Estimated by a model fitted to DFT

We ran ML-r²SCAN+rVV10 on an AgLaOS(001)/Bi$_{2}$OS$_{2}$(001) stack and found that its work of separation is 1.1 J m-2. We ran ML-r²SCAN+rVV10 on a Ni$_{3}$S$_{2}$(10-11)/tetragonal YSi$_{2}$(001) stack and found that its work of separation is 2.23 J m-2. When a Ru(0001)/Sb$_{2}$Se$_{3}$(100) stack is calculated with ML-r²SCAN+rVV10 (remark: this method failed a lab check: work of separation), the work of separation is 1.93 J m-2. We ran ML-r²SCAN+rVV10 on an Al(110)/YMg(100) stack and found that its work of separation is 2.17 J m-2. When an AlAsO$_{4}$(01-12)/CdAs$_{2}$O$_{6}$(10-10) stack is calculated with ML-r²SCAN+rVV10, the work of separation is 1.16 J m-2. We ran ML-r²SCAN+rVV10 on a FeSi(100)/CdZnTe$_{2}$(001) [zincblende (100)] stack and found that its work of separation is 1.53 J m-2. We ran ML-r²SCAN+rVV10 on P6/mmm CoSn(10-10) on Cmcm Zr3AlN(021) and found that its work of separation is 3.34 J m-2. When a Nb$_{5}$B$_{6}$(010)/NbB$_{2}$(0001) stack is calculated with ML-r²SCAN+rVV10, the work of separation is 5.06 J m-2. We ran ML-r²SCAN+rVV10 on a ScPt(110)/Co$_{2}$AlSi$_{2}$(0001) stack and found that its work of separation is 3.24 J m-2. When a SrNbO$_{3}$(010)/LuPd(110) stack is calculated with ML-r²SCAN+rVV10, the work of separation is 1.96 J m-2. When a Pa(110)/TlF(100) stack is calculated with ML-r²SCAN+rVV10 (remark: this method failed a lab check: work of separation), the work of separation is 1.33 J m-2. When a CoGe$_{2}$(110)/NaCl(110) stack is calculated with ML-r²SCAN+rVV10 (remark: this method failed a lab check: work of separation), the work of separation is 0.64 J m-2.